formula & space group & case & theory & remark & result \\
\hline
GaSb₀.₆₈₇₅As₀.₃₁₂₅/InAs heterojunction grown on InP(110) & - & - & ML-HSE06 with spin–orbit coupling & this method failed a lab check & electron barrier from the first layer into the second -0.69 eV \\
Ga₀.₉₃₇₅Al₀.₀₆₂₅As/Si₀.₆₈₇₅Ge₀.₁₈₇₅Sn₀.₁₂₅ heterojunction grown on Ge(001) & - & - & ML-HSE06 with spin–orbit coupling & this method failed a lab check & hole barrier from the first layer into the second -0.21 eV \\
Pu₂InCu₅Si₅Os₄ & R3̄m, rhombohedral & - & ML-r²SCAN & - & shear modulus 71 GPa \\
Zn2GeON2 & Fmmm & (111) surface & ML-r²SCAN & - & surface energy 1.28 J/m² \\
Sr2Ca2InAsPd3 & P-6m2 & (0001) surface & ML-r²SCAN & - & adsorption energy of H2O by r2SCAN -0.90 eV \\
film of ScGe on O-terminated diamond(111) & - & - & ML-r²SCAN & - & interface energy -6.48 J/m² \\
Ga₁₇Zn₅ & P2/m, monoclinic & (001) surface plane & ML-r²SCAN & - & work function 4.29 eV \\
TiMgBiGe & P4/nmm, tetragonal & - & ML-LDA & - & shear modulus 25.2 GPa \\
La₃V₂Co₁₂Pd₂ & Amm2, orthorhombic & - & ML-r²SCAN & - & shear modulus 43.9 GPa \\
Pt₁₅CdFe₈ & I4̄m2, tetragonal & - & ML-r²SCAN & - & predicted band gap 0.00 eV \\
Pd(111) grown on KN₃(101) & - & - & ML-r²SCAN+rVV10 & this method failed a lab check & work of separation 0.73 J/m² \\
melt-quenched amorphous In₃₀Sb₁₃Te₅₇ (at.%) & - & - & ML-r²SCAN+rVV10 & a learned potential made the glass & formation energy -0.22 eV/atom \\
Ba₂SrTeO₆ & R3̄, rhombohedral & lanthanum atom occupying a strontium lattice site (La_Sr) & ML-r²SCAN with HSE06 band edges & further charges may be stable & transition level above valence band (0/-1) 4.28 eV \\
melt-quenched amorphous SiO₂–Y₂O₃ (73.4 mol% SiO₂, 26.6 mol% Y₂O₃) & - & - & ML-r²SCAN & a learned potential made the glass & predicted gap with tail states 4.68 eV \\
Sn₂BiSb & R3̄m, rhombohedral & - & ML-r²SCAN & - & shear modulus 25.6 GPa \\
BaAgAu₃ & Cmcm, orthorhombic & - & ML-r²SCAN & - & plasma frequency 3.74 eV \\